Output of a DFT surrogate for known or invented materials (not simulated directly):

When β-Ga2O3/β-Al1.5Ga0.5O3 on β-Al0.5In0.5GaO3(001) is calculated with an ML model of a dielectric-dependent hybrid + spin-orbit coupling (remark: this method failed a lab check), the valence band offset ΔEv (positive if lower in the second layer) is 0.29 eV.